Estimates, from a fitted model

# ML-estimated volume per atom [Å³]
Mg$_{2}$Sn$_{0.01}$Si$_{0.99}$ = 21.5
KEuP2O7 = 14.14
Cs$_{2}$C$_{3}$O$_{5}$P$_{4}$ = 19.65
Sr2Be3Pd7O14 = 11.51
Mn7I2F12 = 15.87
VLi$_{3}$P$_{2}$O$_{8}$ [#14] = 10.57
Tm2GeNd2Se8 = 24.9
RbFeW$_{2}$O$_{8}$ = 17.19
Cr2WN6 = 9.52
Ba$_{4}$Cs$_{4}$C$_{2}$F$_{5}$ [#114] = 28.6
Li$_{6}$GeSe$_{4}$O$_{4}$ = 15.87
B$_{2}$Te$_{2}$CS$_{2}$O$_{3}$F$_{3}$ = 16.78
CoGa$_{3}$Dy$_{2}$ = 18.99
NdSnAl2 = 22.5
MgTe$_{1.6}$S$_{0.4}$ [#205] = 26.7
P$_{2}$S$_{2}$O$_{9}$ = 13.02
Mn$_{3}$Sc$_{3}$Si$_{5}$N$_{7}$ = 11.40
BaZn$_{2}$RbB$_{2}$O$_{6}$F [#163] = 14.07
LiGa2AgTe4 = 29.1
Al$_{5}$NaO$_{8}$ = 11.35
Mn$_{2}$Al$_{4}$Ge$_{5}$ = 16.21
O4TeZr = 14.11
Cu$_{3}$OAs$_{5}$ = 17.48
Zn$_{2}$V$_{3}$Mg$_{2}$RbO$_{12}$ = 13.18